Estimates, from a fitted model

# ML-estimated volume per atom [Å³/atom]; ML-estimated elastic modulus E [GPa]; ML-estimated bulk modulus [GPa]; ML-estimated thermal conductivity κ [W/(m K)]
O16 Pr1 W2 Yb3 Zr2: 12.51, 184, 154, 2.7
C1 Cs2 Eu1 F3 O3: 18.68, 41.6, 34.2, 1.7
K2SCl6: 26.1, 21.2, 17.1, 1.0
Ba4 Gd1 O1 V1: 37.5, 26.3, 22.1, 0.63
Dy3 In1 O6: 14.34, 170, 153, 5.6
YB5IN11: 15.31, 56, 38.3, 5.7
Eu1 H1 Na1 O5 S1: 11.90, 78, 63, 3.0
Au7 Si3 Yb3: 18.55, 96, 114, 16